ML-r2SCAN+rVV10 shifted to the HSE06 gap gives Pt2O2(SeO3) (space group P2_1/m) a RI (long-wavelength limit) of 2.73. ML-r²SCAN predicts that Cu2RhO2(SO4) (space group C2/c) has a density ρ of 5.30 g/cc. ML-r2SCAN with spin–orbit coupling gives C6H6O6Pu (space group Pnnm) a spin-splitting energy ΔE (CB) of 0.0 meV. ML-r²SCAN predicts that K20LiSn5O4 (space group F-43m) has a DOS at EF of 0.393 per eV per atom. ML-r²SCAN predicts that Zr2CuPb (space group Imma) has an interband ε2 at 5 eV of 11.0. ML-r²SCAN gives K2NdP5O15 (space group Cc) (temp. 300 K) a heat-capacity-weighted anharmonic phonon linewidth as a percentage of frequency of 4.43. ML-r²SCAN predicts that garnet-type Ca3Zn3Te2O12 (temp. 300 K) has a κ_lat (grain size 100 nm) of 2.99 W/m-K. ML-r2SCAN+rVV10 predicts that Ba5OSe4 (space group I4) has an estimated volume deformation potential of the minimum direct band gap of 1.88 eV. ML-r²SCAN gives NiFeGe2 (space group Cmcm) a density of states at the Fermi energy of 0.338 per eV per atom. ML-HSEsol predicts that Mg8Zn3CdSe12 (space group P1) has an atomic volume of 24.9 Å3/atom. ML-r2SCAN+rVV10 gives a Sr2BiBS5(010) slab (space group Pnma) a half the trace of the surface stress tensor (tensile positive) of 0.05 N/m. ML-r²SCAN predicts that NbVNiPd (space group Pmmm) has a CIE 1976 lightness of 81.9.